Task: estimate the ML-r2SCAN, quasi-harmonic to first order result for MgAg₂Tl in P4/mmm.
Answer: mean linear thermal expansion at 300 K by r2SCAN 26.1 10⁻⁶/K